| compound | space group | theory | direct absorption onset at α = 10 μm⁻¹ [eV] |
|---|---|---|---|
| Cu3GeO9Si2 | P-1 | ML-r2SCAN+U shifted to the HSE06 gap | 4.47 |